# Predictions of a model fitted to DFT for materials that may not exist

With ML-r2SCAN, we obtain for orthorhombic Zr8Al2V18Ga3Si5 (Cmce) a predicted bandgap of 0.00 eV. With ML-r²SCAN+rVV10, we obtain for F-43m ZnS(110) on R-3m Al4C3(0001) (remark: this method failed a lab check) an interfacial work of separation of 0.44 J/m2. With an ML model of the study of a defect (r²SCAN, against HSE06's band edges), we obtain for an interstitial nitrogen atom in cubic In3AlP4 (P-43m) (remark: further charges may be stable) a mid-gap defect formation energy in the most favourable chemical-potential limit of 3.74 eV. Calculations on orthorhombic CsGaAlAsSe2 (P2221) with ML-HSE06+D3 yield a predicted bandgap of 2.35 eV. With ML-r2SCAN, we obtain for tetragonal Ba9In4N (I4/m) a shear modulus μ of 8.4 GPa. With ML-r²SCAN+rVV10, we obtain for amorphous Sc47H25N28 at 2.598 g/cm³ (remark: a learned potential made the glass) a Young modulus of 160 GPa. Calculations on Ga2S3 (Cmc21) with ML-r²SCAN+rVV10 yield a heat of formation of -0.80 eV/atom. With ML-HSE06+SOC, we obtain for the In0.75Ga0.25As0.4375P0.5625/In0.875Ga0.125As0.125P0.875 heterojunction grown on InP(001) (remark: this method failed a lab check) a valence band discontinuity ΔEv (positive if higher in In0.75Ga0.25As0.4375P0.5625) of 0.14 eV.